Properties predicted by machine learning for materials that may not exist (not calculations).

According to ML-r2SCAN+rVV10 with HSE06 band edges, cubic La(111)/cubic GaN(111)A (remark: this method failed a lab check) has a barrier height ΦBn of 1.11 eV.

According to ML-r2SCAN+rVV10 with HSE06 band edges, I4/mmm Pt2Si(100) on Pnma GeS(001), fit 3 (remark: this method failed a lab check) has a barrier height ΦBn of 1.18 eV.

According to ML-r2SCAN+rVV10 with HSE06 band edges, hexagonal Zr(0001)/triclinic HfZrO₄(101) [baddeleyite (-101)] (remark: this method failed a lab check) has a barrier height ΦBn of 0.83 eV.

According to ML-r2SCAN+rVV10 with HSE06 band edges, Fd-3m PrMg2(100) on I-42d MgGeAs2(110), fit 2 (remark: this method failed a lab check; 4f levels left out) has a barrier height ΦBn of 0.54 eV.

According to ML-r2SCAN+rVV10 with HSE06 band edges, η′-Cu₆Sn₅(001)/tetragonal Ba₃In₂O₆(001) (remark: this method failed a lab check) has a barrier height ΦBn of -0.25 eV.

According to ML-r2SCAN+rVV10 with HSE06 band edges, hexagonal NbSi₂(10-10)/orthorhombic Sr₂Ge(100) (remark: this method failed a lab check) has a barrier height ΦBn of 0.27 eV.

According to ML-r2SCAN+rVV10 with HSE06 band edges, Imm2 Cu2SnTe3(121) on P3121 GaPO4(0001) (remark: this method failed a lab check) has a barrier height ΦBn of 2.78 eV.

At the ML-r2SCAN+rVV10 with HSE06 band edges level, α-Al(111)/tetragonal GeO₂(100) (remark: this method failed a lab check) shows a barrier height ΦBn of -0.14 eV.